# Learned estimates of DFT results for possibly hypothetical materials

| formula | symmetry | case | functional | remark | result |
|---|---|---|---|---|---|
| Ru8Ir | I4/mmm, No. 139 | (114) slab | ML-r²SCAN | - | surface formation energy 2.84 J/m^2 |
| interface of InAlP (81.25% In) with Cd0.4375Mg0.5625S0.5Se0.5 on a (110) InAs substrate | - | - | ML-HSE06 with spin–orbit coupling | this method failed a lab check | valence band offset ΔEv (positive if lower in the second layer) 1.05 eV |
| Rb2PbF4 | Pbam, No. 55 | - | ML-r²SCAN | - | total (electronic + ionic) dielectric constant 10.0 |
| TiNi/InAlP2(001) contact | - | - | ML-r2SCAN with HSE06 band edges | this method failed a lab check | n-type barrier height 0.95 eV |
| yttrium digermanate | P2_1, No. 4 | - | ML-r²SCAN | - | lattice contribution to the thermal conductivity at 300 K (directional average, single isotope per element, r2SCAN + BTE) 2.97 W/m-K |
| amorphous 37.9La2O3·62.1SiO2 | - | - | ML-r²SCAN | a learned potential made the glass | estimated bandgap with tail states 4.49 eV |
| amorphous Ge2As12Se86 | - | - | ML-r2SCAN+rVV10 | a learned potential made the glass | density (d) 4.25 g/cm^3 |
| WMnRhIr | Pmmm | - | ML-r²SCAN | - | estimated energy gap 0.00 eV |
| BaIr2In9 | P6/mmm, No. 191 | - | ML-r²SCAN | - | elastic shear modulus 34.8 GPa |
| amorphous W48Zr17B18N17 | - | - | ML-r²SCAN | a learned potential made the glass; the modulus is about 15% above a fully relaxed glass's | Young's modulus E 230 GPa |
| Al0.1875Ga0.8125N/In0.0625Al0.6875Ga0.25N on In0.25Ga0.75N(0001) | - | - | ML-HSE06 with spin–orbit coupling | this method failed a lab check | valence band offset ΔEv (positive if lower in the second layer) 0.23 eV |
| Tc in Cu at 550 K | - | - | ML-r²SCAN | - | grain boundary segregation free energy -0.30 eV |